crystal & space group & functional & bulk modulus B [GPa] \\
\hline
Y₂IrAl₃ & P6₃/mmc, no. 194 & ML-r2SCAN & 111 \\
Ba₃Ga₉CoPd₂ & P3̄m1, no. 164 & ML-r2SCAN & 62 \\
Mo₂Ni₃Pt₃ & Pm, no. 6 & ML-r2SCAN & 264 \\
Y2Ta4Sn2Se11 & P-3m1 & ML-r2SCAN & 40.8 \\
La₂Au₃Al & Pmm2, no. 25 & ML-r2SCAN & 80 \\
Hf₃TaSb₄ & R3, no. 146 & ML-r2SCAN & 120 \\
Mg(MnO₄)₂ & P2₁/c, no. 14 & ML-r2SCAN+rVV10 & 24.8 \\
LiAgHf₆ & P1̄, no. 2 & ML-r2SCAN & 97 \\
Zr7WO16 & P1 & ML-r2SCAN & 217 \\
Dy₂AuZn₁₆ & R3m, no. 160 & ML-r2SCAN & 99 \\
Ti₄Zn₅Co₅Si₄ & I4mm, no. 107 & ML-r2SCAN & 158 \\
Sc₂Al₄B₁₅O₆ & Imma, no. 74 & ML-r2SCAN & 204 \\
Cs3TbAs2 & Ibam & ML-r2SCAN & 15.8 \\
NbSc₂N₄ & I4̄2d, no. 122 & ML-r2SCAN & 188 \\
Mn₄AlSi₃ & Cmcm, no. 63 & ML-r2SCAN & 136 \\
K₆Sn₂(BO₃)₄(SO₄) & Fd3̄, no. 203 & ML-r2SCAN & 59 \\